## Ag6 Pt1 Sn3 Sr3 Ta1(-1 1 1) surface (space group P1, #1)
ML-RPBE results
adsorption energy of H by RPBE: -0.42 eV

## Zr3Ga2 contact to AlP(001)
ML-r²SCAN with HSE06 band edges results
remark: this method failed a lab check
electron barrier: 0.45 eV

## Ti3SiC2 (space group P63/mmc)
ML-r²SCAN results
plasma frequency: 4.34 eV

## amorphous SiO2-SrO-Al2O3 (31.2 mol% SrO and 7.5 mol% Al2O3, balance SiO2)
an ML model of a learned potential results
density: 3.04 g/cm³

## Nb1 O8 Ru1 Sr4 (space group Cmmm, #65), 300 K
ML-r²SCAN results
isotopically pure lattice thermal conductivity: 2.85 W/(m K)

## Pd(100)/single-layer GaS junction
ML-r²SCAN+rVV10 with HSE06 band edges results
remark: this method failed a lab check
electron barrier: 1.15 eV

## As3 Ta4 Te3 (space group P4mm, #99), Ta–Te antisite pair, charge: 0
ML-r²SCAN+rVV10 results
energy to exchange two nearby atoms: 4.35 eV

## Cu2 Gd2 O10 Pr2 Ti1 (space group P21/c, #14)
ML-r²SCAN+U, with HSE06's ε∞ results
static permittivity: 28.8

## CsSbTeSe (space group R3m)
ML-r²SCAN+rVV10 results
mean electron mass: 0.222 electron masses

## crystalline RhBa on amorphous Al2O3 with 4.5 O/nm² between them
ML-r²SCAN results
remark: a learned potential made the glass
unrelaxed work of separation: 2.19 J/m²

## junction between β-AlIn0.25Ga0.75O3 and β-AlIn0.5Ga0.5O3 (substrate: β-AlGaO3(010))
an ML model of a dielectric-dependent hybrid + spin-orbit coupling results
remark: this method failed a lab check
electron barrier from the first layer into the second: -0.68 eV

## PdSb contact to diamond(110)
ML-r²SCAN with HSE06 band edges results
remark: this method failed a lab check
electron barrier: 4.05 eV

## amorphous Ga2O3-Al2O3-SnO2-SiO2 (24 mol% SnO2, 20 mol% Al2O3 and 16 mol% SiO2, balance Ga2O3)
ML-r²SCAN+rVV10 results
remark: a learned potential made the glass
density: 4.72 g/cm³

## chalcopyrite silver aluminium telluride, point defect Zn_Al
an ML model of the study of a defect (r²SCAN+rVV10, against HSE06's band edges, with one trapped carrier's self-interaction removed) results
remark: further charges may be stable
defect's formation energy in mid-gap, under the growth that favours it: -0.21 eV

## Zn(10-10)/single-layer WSi2N4 junction
ML-r²SCAN+rVV10 with HSE06 band edges results
remark: this method failed a lab check
electron barrier: 1.17 eV

## amorphous In2O3-CaO (47.3 mol% CaO, balance In2O3)
ML-r²SCAN+rVV10 results
remark: a learned potential made the glass
Young's modulus: 94 GPa